Estimates for ideal, clean interfaces

| formula | functional | remark | result |
|---|---|---|---|
| Pt(111) in contact with Sn-terminated Zr$_{2}$SnC(0001) (211 MAX type) | estimated r2SCAN+rVV10 | this method has passed no lab check, and failed one on pairs that react | work of interfacial separation per unit area 3.71 J/m^2 |
| Po(100) [Pm$\bar{3}$m]/ZnSnF$_{6}$(01$\bar{1}$2) [R$\bar{3}$] | estimated r2SCAN+rVV10 | this method failed a lab check: work of separation | interface separation energy 0.35 J/m^2 |
| Rh$_{2}$S$_{3}$(010) [Pbcn]/LaYO$_{3}$(001) [Pnma] | estimated r2SCAN+rVV10 | - | interface separation energy 1.55 J/m^2 |
| Co$_{2}$FeAl(110) [Fm$\bar{3}$m]/TbAs(100) [Fm$\bar{3}$m] | estimated r2SCAN+rVV10 | - | interface separation energy 2.1 J/m^2 |
| P-62m CaAgP(10-10) on P3121 Se(10-10) | estimated r2SCAN+rVV10 | - | interface separation energy 1.01 J/m^2 |
| CoAl(110) [Pm$\bar{3}$m]/ScS(100) [Fm$\bar{3}$m] | estimated r2SCAN+rVV10 | - | interface separation energy 1.83 J/m^2 |
| MgSe(100) [Fm$\bar{3}$m]/ZnSe(110) [F$\bar{4}$3m] | estimated r2SCAN+rVV10 | - | interface separation energy 0.58 J/m^2 |
| La(111) on LaGaO3(010) (orthorhombic perovskite structure) | estimated r2SCAN+rVV10 | this method failed a lab check: a work of adhesion's change between two substrates | work of interfacial separation per unit area 3.44 J/m^2 |
| Pd(001) on B2O3(01−11) (trigonal boria structure) | estimated r2SCAN+rVV10 | this method failed a lab check: a work of adhesion's change between two substrates | work of interfacial separation per unit area 0.5 J/m^2 |
| LaB$_{6}$(111) [Pm$\bar{3}$m]/BaAl$_{2}$O$_{4}$(0001) [P6$_{3}$22] | estimated r2SCAN+rVV10 | this method failed a lab check: work of separation | interface separation energy 1.2 J/m^2 |
| IrO$_{2}$(101) [P4$_{2}$/mnm]/Pd$_{4}$Se(100) [P$\bar{4}$2$_{1}$c] | estimated r2SCAN+rVV10 | - | interface separation energy 2.12 J/m^2 |
| NbIr$_{3}$(110) [Pm$\bar{3}$m]/Ni$_{3}$Se$_{2}$(10$\bar{1}$1) [R32] | estimated r2SCAN+rVV10 | - | interface separation energy 2.8 J/m^2 |
| SrHg(110) [Pm$\bar{3}$m]/Li$_{2}$Te(111) [Fm$\bar{3}$m] | estimated r2SCAN+rVV10 | this method failed a lab check: work of separation | interface separation energy 0.6 J/m^2 |
| AuSn$_{4}$(110) [Ccce]/Co(10$\bar{1}$1) [P6$_{3}$/mmc] | estimated r2SCAN+rVV10 | - | interface separation energy 2.77 J/m^2 |
| PdTe(10$\bar{1}$1) [P6$_{3}$/mmc]/Ti$_{8}$C$_{5}$(01$\bar{1}$2) [R$\bar{3}$m] | estimated r2SCAN+rVV10 | - | interface separation energy 2.42 J/m^2 |
| SrPd$_{2}$(100) [Fd$\bar{3}$m]/WO$_{3}$(001) [P4/nmm] | estimated r2SCAN+rVV10 | this method failed a lab check: work of separation | interface separation energy 2.34 J/m^2 |